Predictions of a model fitted to DFT for possibly hypothetical materials

crystal & space group & method & reflectance (450 nm) [%] \\
\hline
BiB$_{2}$PIr$_{3}$Rh & Pmmm, no. 47 & ML-r2SCAN & 50 \\
HfPdNi & Cmcm, no. 63 & ML-r2SCAN & 48 \\
Pt$_{2}$AgMgP$_{2}$ & P$\bar{6}$m2, no. 187 & ML-r2SCAN & 37 \\
Ba5BeZnSn5Sb2 & Cmc21 & ML-r2SCAN & 45 \\
Ca$_{2}$Pt$_{8}$Si & Imma, no. 74 & ML-r2SCAN & 57 \\
FeAuSn & F$\bar{4}$3m, no. 216 & ML-r2SCAN & 57 \\
MgPrIr & Pnma, no. 62 & ML-r2SCAN & 55 \\
La$_{3}$Ni$_{7}$Si$_{2}$ & R$\bar{3}$m, no. 166 & ML-r2SCAN & 52 \\
La$_{8}$ScTlGa$_{2}$Ir$_{2}$ & Pm, no. 6 & ML-r2SCAN & 49 \\
MnAgPd6 & C2 & ML-r2SCAN & 58 \\
CaCu4 & I4/mmm & ML-r2SCAN & 59 \\
Y$_{6}$Ti$_{3}$Mn$_{3}$Ga$_{8}$Fe$_{3}$ & Cmmm, no. 65 & ML-r2SCAN & 49 \\
Nb$_{5}$Ni$_{3}$B & P6$_{3}$/mmc, no. 194 & ML-r2SCAN & 57 \\
Hf4Ti3 & P6/mmm & ML-r2SCAN & 58 \\
Ho$_{4}$In$_{5}$BiSb$_{6}$Ir$_{4}$ & P4/mmm, no. 123 & ML-r²SCAN+rVV10 & 51 \\
LaNiCoIn$_{2}$ & P4/nmm, no. 129 & ML-r2SCAN & 48 \\
Au$_{5}$Zn & R32, no. 155 & ML-r2SCAN & 51 \\
Zr$_{6}$WSn$_{2}$ & P$\bar{6}$2m, no. 189 & ML-r2SCAN & 48 \\
Sn$_{2}$Au$_{2}$Si$_{3}$ & Cmcm, no. 63 & ML-r2SCAN & 62 \\
Ta$_{3}$Nb$_{4}$Rh & Pmmm, no. 47 & ML-r2SCAN & 55 \\
SnPTe & Immm, no. 71 & ML-r2SCAN & 56 \\
CuMgP$_{2}$ & Fm$\bar{3}$m, no. 225 & ML-r²SCAN+rVV10 & 30 \\
LaEr$_{7}$Mn$_{8}$O$_{24}$ & P4/nmm, no. 129 & ML-r²SCAN+U & 9 \\
Ni$_{9}$Sn$_{4}$RuPt$_{3}$ & P4/mmm, no. 123 & ML-r2SCAN & 55 \\